# Values estimated by a neural network for possibly hypothetical materials

ML-r2SCAN+rVV10 predicts that monoclinic RbSTeY [P2/c] has a shear modulus G of 22.9 GPa. ML-r²SCAN predicts that rhombohedral Mg2Rh7Sr3 [R-3m] has a shear modulus G of 43.4 GPa. ML-r2SCAN+rVV10 gives monoclinic Ir2O7Ru [Cc] a shear modulus G of 106 GPa. ML-r²SCAN predicts that CsLaMo2O8 [C2/c] has a shear modulus G of 26.4 GPa.